Estimates for ideal, clean interfaces

## BaPd(111) [Cmcm]/ScGe2(010) [Cmcm]
estimated r2SCAN+rVV10 results
work of separation: 2 J/m2